Surrogate-model predictions

Within estimated HSE06 hybrid DFT, Cl on N's site next to S on N's site in wurtzite GaN (P63mc) is found to have a binding energy Eb ((Cl_N–S_N)^{•••} from Cl_N^{••} + S_N^{•}, > 0 is attractive) of -0.86 eV.
An Y-on-Ga substitution paired with a Zr-on-Ga substitution in monoclinic gallium oxide was studied in surrogate HSE06 hybrid DFT, where its binding energy Eb (neutral defects, > 0 is attractive) equals 0.07 eV.
A Mg-on-Si substitution paired with a Ta-on-Si substitution in 4H-silicon carbide (P63mc, hexagonal) was studied in ML-estimated HSE06 hybrid DFT, where its binding energy Eb (neutral defects, > 0 is attractive) equals 2.43 eV.
Within ML-HSE06 hybrid DFT, a Hf-on-Al substitution paired with a Mn-on-Al substitution in sapphire (alumina) is found to have a binding energy Eb ((Hf_Al–Mn_Al)^{•••} from Hf_Al^{•} + Mn_Al^{••}, > 0 is attractive) of -0.75 eV.
Within ML-predicted HSE06 hybrid DFT, a Zr-on-Sn substitution paired with an interstitial F atom in rutile tin dioxide is found to have a binding energy Eb ((Zr_Sn–F_i)^{×} from Zr_Sn^{×} + F_i^{×}, > 0 is attractive) of 0.56 eV.
Within estimated HSE06 hybrid DFT, a Ge substitutional paired with a Sc substitutional in diamond (carbon) is found to have a binding energy Eb (Fermi energy at mid-gap, > 0 is attractive) of -1.08 eV.
A Mg-on-Hf substitution paired with an interstitial vanadium atom in monoclinic hafnium oxide (P21/c, monoclinic) was studied in ML-predicted HSE06 hybrid DFT, where its binding energy Eb ((Mg_Hf–vanadium_i)′′′ from Mg_Hf′′ + vanadium_i′, > 0 is attractive) equals 0.04 eV.
A P-on-O substitution paired with an interstitial C atom in cuprite cuprous oxide was studied in ML-estimated HSE06 hybrid DFT, where its binding energy Eb ((P_O–C_i)^{×} from P_O′ + C_i^{•}, > 0 is attractive) equals 1.5 eV.
Within estimated HSE06 hybrid DFT, Ca on In's site next to Si on In's site in bixbyite In2O3 (Ia-3) is found to have a binding energy Eb ((Ca_In–Si_In)^{••} from Ca_In^{•} + Si_In^{•}, > 0 is attractive) of 0.77 eV.
A vacancy on the Al sublattice paired with an interstitial Li atom in aluminum nitride was studied in ML-estimated HSE06 hybrid DFT, where its binding energy Eb ((V_Al–Li_i)′′ from V_Al′′′ + Li_i^{•}, > 0 is attractive) equals 3.89 eV.
A Na-on-Si substitution paired with a vacancy on the N sublattice in beta-silicon nitride was studied in ML-HSE06 hybrid DFT, where its binding energy Eb ((Na_Si–V_N)^{••} from Na_Si^{•} + V_N^{•}, > 0 is attractive) equals 4.21 eV.
A vacancy of O next to interstitial Cl in MgO (Fm-3m) was studied in estimated HSE06 hybrid DFT, where its binding energy Eb ((V_O–Cl_i)′ from V_O^{×} + Cl_i′, > 0 is attractive) equals 0.96 eV.
Within estimated HSE06 hybrid DFT, an Al-on-Hf substitution paired with a Mn-on-Zr substitution in ordered Hf0.5Zr0.5O2 (Pc, monoclinic) (chemically ordered alloy) is found to have a binding energy Eb ((Al_Hf–Mn_Zr)^{•} from Al_Hf^{×} + Mn_Zr^{•}, > 0 is attractive) of 0.6 eV.
Within ML-HSE06 hybrid DFT, a vacancy of Si next to interstitial Na in diamond cubic Si (Fd-3m) is found to have a binding energy Eb ((V_Si–Na_i)′′ from V_Si′′ + Na_i^{•} + e⁻, > 0 is attractive) of 1.46 eV.
Al on Ga's site next to Na on Zn's site in InGaZnO4 (P2/m) (an ordered alloy) was studied in surrogate HSE06 hybrid DFT, where its binding energy Eb ((Al_Ga–Na_Zn)′ from Al_Ga^{×} + Na_Zn′, > 0 is attractive) equals 0.02 eV.
Within estimated HSE06 hybrid DFT, a N-on-O substitution paired with a Zr-on-Ti substitution in anatase titanium dioxide is found to have a binding energy Eb ((N_O–Zr_Ti)^{•••••} from N_O^{•••••} + Zr_Ti^{×}, > 0 is attractive) of -0.12 eV.
Within ML-estimated HSE06 hybrid DFT, Cd on Al's site next to Ti on Al's site in rhombohedral LaAlO3 (R-3c) is found to have a binding energy Eb ((Cd_Al–Ti_Al)^{••} from Cd_Al^{•} + Ti_Al^{•}, > 0 is attractive) of 0.06 eV.
Within ML-HSE06 hybrid DFT, a vacancy on the Zr sublattice paired with an interstitial Cu atom in monoclinic zirconia is found to have a binding energy Eb ((V_Zr–Cu_i)^{•} from V_Zr′ + Cu_i^{••}, > 0 is attractive) of 2.57 eV.
Within ML-estimated HSE06 hybrid DFT, a C-on-B substitution paired with a Na-on-B substitution in boron nitride (F-43m, cubic) is found to have a binding energy Eb (neutral defects, > 0 is attractive) of 5.42 eV.